Crystal & Space group & System & Functional & Remark & Result \\
\hline
amorphous AlErO$_{3}$/4H-SiC insulator-semiconductor interface & - & - & ML-r2SCAN with hybrid band edges & a learned potential made the glass; this method failed a lab check; 4f levels left out & electron barrier 0.67 eV \\
Sc$_{6}$Ti$_{6}$CoCu$_{3}$Ir$_{7}$ & I4/mmm, No. 139 & - & ML-DFT (r2SCAN) & - & shear modulus 71 GPa \\
C$_{10}$H$_{16}$N$_{4}$S$_{3}$ & P2$_{1}$, No. 4 & - & ML-r2SCAN+rVV10 & - & hole mass 8.4 m_e \\
Zr$_{2}$SiO$_{6}$ & I4$_{1}$/a, No. 88 & V$_{Zr}$ center & ML-r2SCAN with HSE06 band edges & further charges may be stable & transition level above valence band (+1/0) 1.27 eV \\
Tm$_{2}$ZnSe$_{4}$ (thulium zinc selenide) & Pnma, No. 62 & (011) facet, from the bulk band edges & ML-hybrid DFT (HSE06) & 4f levels left out & ionization energy 6.46 eV \\
In2AsP & R3m & O on As's site & ML-r2SCAN+rVV10 with HSE06 band edges & further charges may be stable & transition level above valence band (0/-1) 0.92 eV \\
CsMg$_{3}$SbO$_{6}$ & R$\bar{3}$c, No. 167 & - & ML-DFT (r2SCAN) & - & hole mass 4.3 m_e \\
amorphous Si$_{32.2}$Y$_{5.7}$O$_{40.4}$N$_{21.7}$ & - & - & ML-r2SCAN+rVV10 & a learned potential made the glass & Young's modulus 123 GPa \\
AgHgCl$_{2}$ (silver mercury chloride) & P$\bar{1}$, No. 2 & (010) facet & ML-r2SCAN+rVV10 & - & ionization energy 6.75 eV \\
Ti$_{5}$VPd$_{4}$ intermetallic & P4/mmm, No. 123 & (111) facet & ML-DFT (r2SCAN) & - & work function 3.96 eV \\
SmCoO3 & Pnma & (100) surface, from the bulk band edges & ML-hybrid DFT (HSE06) & 4f levels left out & ionization energy 7.33 eV \\
WMo$_{2}$Tc$_{3}$Hf intermetallic & P4/mmm, No. 123 & - & ML-DFT-PBEsol & - & shear modulus 119 GPa \\
amorphous Ge35Se41La24 & - & - & ML-r2SCAN+rVV10 & a learned potential made the glass & formation energy -0.92 eV/atom \\
bilayer FeI2O8 & - & - & ML-r2SCAN+rVV10 & this method failed a lab check & work of separation 0.507 J/m² \\
La4OTe3 & P2/c & (100) surface & ML-DFT (r2SCAN) & - & work function 2.73 eV \\
Cu11Au7Ga2 & P1 & (011) surface & ML-DFT (r2SCAN) & - & surface energy 1.19 J/m² \\
amorphous Ti$_{24.1}$Mg$_{6.6}$La$_{3.6}$Al$_{2.2}$O$_{63.5}$ & - & - & ML-r2SCAN+rVV10 & a learned potential made the glass & density 4.12 g/cm³ \\
YGa$_{2}$/H-terminated diamond(111) & - & - & ML-r2SCAN with HSE06 band edges & this method failed a lab check & electron barrier 4.05 eV \\
NiBi$_{2}$/GaSb(001) & - & - & ML-DFT (r2SCAN) & - & interface energy 0.45 J/m² \\
interface of LaSc$_{0.5}$Al$_{0.5}$O$_{3}$ with CaSnO$_{3}$ on PbZr$_{0.75}$Sn$_{0.25}$O$_{3}$(001) & - & - & an ML model of a dielectric-dependent hybrid + SOC & this method failed a lab check & electron barrier from the first layer into the second -2.41 eV \\
Rb$_{3}$SnPd$_{2}$F$_{15}$ (rubidium tin palladium fluoride) & C2/c, No. 15 & - & ML-DFT (r2SCAN) & - & shear modulus 11.2 GPa \\
HfZrOsIn$_{2}$ intermetallic & I4mm, No. 107 & (110) facet & ML-DFT (r2SCAN) & - & work function 4.10 eV \\
amorphous Zn$_{0.9}$Ti$_{0.1}$O$_{1.1}$/GaN insulator-semiconductor interface & - & - & ML-r2SCAN with hybrid band edges & a learned potential made the glass; this method failed a lab check & electron barrier -0.38 eV \\
TiIrF$_{7}$ (titanium iridium fluoride) & P$\bar{6}$2c, No. 190 & Ir$_{i}$ center, in the growth that favours it most & ML-r2SCAN with HSE06 band edges & further charges may be stable & formation energy with Fermi level in mid gap 4.37 eV \\